Machine-learning estimates, not calculations

1. quartz-type GeO2, Ti_Ge-V_Ge complex: estimated HSE06 binding energy (positive if they attract) (Ti_Ge(0) + v_Ge(-4) → Ti_Ge–v_Ge(-4)) 0.83 eV
2. monoclinic HfO2, interstitial lithium beside a Cu_i interstitial: ML-HSE06 defect-pair binding energy for Cu_i(+3) + Li_i(+1) → Cu_i–Li_i(+4) -0.4 eV